However they are worded, all statements below give machine-learned estimates of the named method's results, not calculations or measurements. Some random noise has been added.

For the Cd<sub>C</sub>–Sc<sub>i</sub> center in cubic diamond (C), the ML-HSE06 hybrid DFT binding energy (positive if they attract) (between neutral defects) is about 5.6 eV.
Going by ML-r2SCAN meta-GGA, the best-site segregation energy (interface minus semiconductor interior) for the Au_i defect at the interface of Si(111) with an overlayer of TiGe<sub>2</sub> (C54) (remark: an idealized interface) should be -1.9 eV.
What does ML-r2SCAN meta-GGA give for the interface segregation energy (lowest-energy interface site minus semiconductor bulk site) of a single Mg atom replacing Si at the interface that SiGe(100) forms with NiGe (MnP type) (remark: an idealized interface)? -1.8 eV.
In the case of a single vanadium interstitial bound to a vacancy with three Ga on neighbouring lattice sites in silicon-I (remark: all defects neutral), the stepwise interstitial binding energy from ML-HSE06 hybrid DFT is 2.4 eV.
The value we adopt for the ML-HSE06 hybrid DFT binding energy E_b (neutral pair from neutral constituents, positive = bound) of an Ag interstitial next to a F interstitial in Si-I is 0.9 eV.
As for Na at an interstitial site where ScIr meets Si(111) (remark: an idealized interface), the segregation energy (best interface site versus semiconductor bulk, negative values favour pile-up) with ML-r2SCAN meta-GGA comes out at about -0.4 eV.
Next is the Zr<sub>5</sub>Ge<sub>3</sub>/SiGe(110) heterointerface hosting the In-on-Si substitution (remark: an idealized interface), where ML-r2SCAN meta-GGA puts the best-site segregation energy at about -0.7 eV.
Entry for an iron–scandium defect pair (Fe_i–Sc_i) in zircon-type HfSiO4: ML-HSE06 hybrid DFT binding energy (positive if bound) for neutral pair from neutral constituents = 0.0 eV.
Note that the ML-r2SCAN meta-GGA segregation energy (negative when the best interface site is more stable than a site inside the semiconductor) for substitutional Te on the Si site located at the Si(110)/IrGa boundary (remark: an idealized interface) is about -2.1 eV.
[ML-r2SCAN meta-GGA] The relaxed separation energy per unit area for the Au(111)/VSi<sub>2</sub>(0001) (C40 structure) boundary decorated with 5.6 Cl atoms per square nanometre (remark: not checked against measurements) is 0.1 J/m2.
Q: What is the ML-r2SCAN meta-GGA interface segregation energy (referenced to the dopant inside the semiconductor, negative if the best interface site attracts it) for a single N interstitial at the interface between Pt<sub>3</sub>Si and Ge(100) (remark: an idealized interface)? A: -2.31 eV.
Method: ML-r2SCAN meta-GGA; property: bulk-to-interface segregation energy; structure: one Mo atom in an interstitial position at the interface that Ge(110) forms with Mo<sub>3</sub>Si (remark: an idealized interface); value: about -3.32 eV.
For the V(110)/NiSi<sub>2</sub>(110) (fluorite structure) interface after the addition of O at an areal density of 7.3 nm^-2 (remark: not checked against measurements), ML-r2SCAN meta-GGA gives the relaxed separation work as about 1.0 J/m2.
For a vanadium interstitial defect complexed with tellurium replacing oxygen in monoclinic zirconium(IV) oxide (P2_1/c), we find the ML-HSE06 hybrid DFT binding energy of the complex (positive = bound) for neutral defects to be about -0.16 eV.
The table lists the ML-r2SCAN+rVV10 relaxed work of separation (cost per unit area of detaching the film, with the impurity on the more favourable face) for Ta(110) on TiSi<sub>2</sub>(010) (C54 structure) with 5.9 atoms/nm² of B between them (remark: this method has passed no lab check, and failed one on pairs that react) as 4.5 J/m2.
